Rough figures, taken from calculations and perturbed at random

S on O's site next to Sc on Hf's site in monoclinic HfO2 was studied in approximate HSE06 (remark: the host may rearrange around S_O–Sc_Hf(+7); S_O–Sc_Hf(+7) may not be converged; S_O(+8) may not be converged; a level of S_O–Sc_Hf may be missing), where its binding energy (positive if they attract) (S_O(+8) + Sc_Hf(-1) → S_O–Sc_Hf(+7)) equals 2.21 eV.